Estimates, from a fitted model

# ML-estimated band gap [eV]; ML-estimated highest phonon frequency [cm⁻¹]
RbMnSbSe3 is 1.4 239
LiRu0.3Mo1.7O6 is 1.7 974
Ba2Ge2B2As5P is 1.0 761
KTiP0.06As0.94O5 is 3.2 1007
La0.99Y0.01P is 0.48 209
NiCl2O6 is 4.6 1211
Sn0.63Ge0.37Se (Pnma) is 0.9 214
TlAlS1.2Se0.8 is 2.3 506
P4Cl2O15 is 5.9 1408
Dy0.95Yb0.05CoO3 (R-3c) is 1.4 692
Ca3Zn3S2O12 (I4132) is 5.5 1093
Zn0.94Cd0.06Te is 2.2 189
HgH4C2BrO5 is 3.7 3281
Rb3CuF2 is 2.9 229
Hg3PSO3I is 2.6 939
Eu5ZrS9 is 1.3 330